Output of a DFT surrogate for possibly hypothetical materials (not calculations).

Crystal	Symmetry	Functional	Reflectance at a wavelength of 633 nm [%]
ScZrTiAg	P4mm	ML-r2SCAN meta-GGA	62
Hf5OsGe3	Pmc2_1	ML-r2SCAN meta-GGA	50
Y2CuPt	Pmc21	ML-r2SCAN meta-GGA	56
ScIrSi	Immm	ML-r2SCAN meta-GGA	45
Hf2CrB2	P4/mbm	ML-r2SCAN meta-GGA	49
NiGaSn6	R-3	ML-r2SCAN meta-GGA	79
Y5Au4Ga	P4/mmm	ML-r2SCAN meta-GGA	53
SrGa4	C2	ML-r2SCAN meta-GGA	59
Ca3RhIn3Ga2	P-62m	ML-r2SCAN meta-GGA	58
LaRh4Sb3	P4/mmm	ML-r2SCAN meta-GGA	52
Y2FeRh4Si4	Fmmm	ML-r2SCAN meta-GGA	53
V2Ni6Pd	C2/m	ML-r2SCAN meta-GGA	70
PtCu	P63/mmc	ML-r2SCAN meta-GGA	66
SrAl6Ge2	P4/mmm	ML-r2SCAN meta-GGA	72
Ta4CO3	Pm-3m	ML-r2SCAN meta-GGA	76
La2Pd4SbAs3	P-4m2	ML-r2SCAN meta-GGA	45